1. barium metatantalate (BaTa2O6) in Pnma: ML-GW (G₀W₀@r2SCAN) estimated energy gap 5.17 eV
2. As11Ge20Se69 glass: ML-r2SCAN+rVV10 (remark: a learned potential made the glass) mass per unit volume 4.18 g/cc
3. Al4Sb3P in P-43m, for T = 300 K: ML-r2SCAN+rVV10 κ_lat without phonon-isotope scattering 38 W/(m·K)
4. BaPtP in P213: ML-DFT (r2SCAN) electron-phonon resistivity at 300 K 132 micro-ohm cm
5. (20-1) PtBiTe surface in P21/m: ML-r2SCAN+rVV10 WF 4.49 eV
6. WTaNaO6 in R3: ML-r2SCAN+rVV10 shear modulus G 56 GPa
7. C4H22Cl3O10Pr in P-1, (011) surface, from the bulk band edges: ML-hybrid DFT (HSE06) (remark: 4f levels left out) ionization potential 7.66 eV
8. (10-1) PdCo7Ti3 surface in C2/m: ML-DFT (r2SCAN) surface energy 2.44 J/m²